Estimates, from a fitted model

Table. ML-estimated mean atomic volume [Å^3].
C5H5Cl3CdN: 14.2
Na2Mn2S3: 21
FeP2H6NO8: 9.6
Co7O2: 10.7
YbAg3P2O8: 12.8
Zn0.61Mn0.09Co0.36Fe1.94O4: 10.6
Co7W: 11.4
Ag2Co7P8Cl6: 16.5
Na3AsN3O9F3: 13.0
ordered Ba0.5Ca0.5Al2O4: 13.3
Cd2GaZnS4: 22
LiTlSi2O6: 11.6
ordered Rb0.5Li0.5Si2RhO6: 12.0
LaNiBi3: 26
FeSbSSe2: 23
Rb2ZnSn3O8: 15.6
LuH2SePO7 (Pbcn): 12.1
K2In12S19: 23
HoAlS3 (Pna21): 21
C2H2B2S3O6F6: 13.1
CsZrV5Te6O2F4: 22
Na2Pr2Se7: 26
MnAs4H6O5: 13.4
AgBH8C6K0.02Cs1.98F4: 13.7
Sc3Mo (Pm-3m): 22
Ba0.65La0.35TiO3: 12.9
Yb0.99Pr0.01Al: 24
SrH4IrBr6O2: 21
Sr2Ce5N6: 17.6
SrAlAgF6: 13.7
MgAsNiO4: 11.2
La3C19N28: 14.5